These notes report only estimates from a machine-learned model of what the named methods would give, not calculations or measurements. Some random noise has been added.

Next is H on O's site next to interstitial Na in HfSiO4 (I41/amd), where ML-estimated DFT-HSE06 puts the binding energy (positive if they attract) (between neutral defects) at 2.93 eV.
With ML-estimated DFT-HSE06, the binding energy (positive if they attract) (between neutral defects) for Co on Ti's site next to interstitial W in rutile TiO2 (P42/mnm) is about 3.8 eV.
In the ML-estimated DFT-HSE06 description of the tellurium-fluorine pair (Te(O)–F(i)) in B1 MgO, the binding energy (positive if they attract) (between neutral defects) is 0.92 eV.
For the pairing energy for neutral defects (energy released on pairing) of In on Ca's site next to O on F's site in CaF2 (Fm-3m), ML-estimated DFT-HSE06 yields 6.08 eV.
Based on ML-estimated DFT-HSE06, the association energy for neutral defects (> 0 is attractive) for interstitial Co next to interstitial vanadium in wurtzite AlN (P63mc) is estimated at about 1.42 eV.
This section concerns Cd on Al's site next to H on O's site in α-Al2O3 (R-3c), whose binding energy (positive if they attract) (between neutral defects) in ML-estimated DFT-HSE06 is 1.73 eV.
The short answer is that the ML-estimated DFT-HSE06 binding energy (positive means attraction) for neutral defects for the As-Cr pair (As_{Si}–Cr_{i}) in zircon (ZrSiO4) is about 0.7 eV.
Next is Y$_{\mathrm{In}}$–Hf$_{\mathrm{Zn}}$ in IGZO (InGaZnO$_{4}$) (P2/m, an ordered alloy), where ML-estimated DFT-HSE06 puts the E$_{b}$ for neutral pair from neutral constituents (positive means attraction) at 1.0 eV.
What does ML-estimated DFT-HSE06 give for the E_b (positive = bound) for neutral pair from neutral constituents of a Sb–Hf defect pair (Sb_O–Hf_Y) in C-type Y2O3? 2.6 eV.
For a N-for-O substitution adjacent to a Bi-for-O substitution (N_O–Bi_O) in monoclinic zirconia, ML-estimated DFT-HSE06 gives the binding energy (positive if they attract) (between neutral defects) as about 1.47 eV.
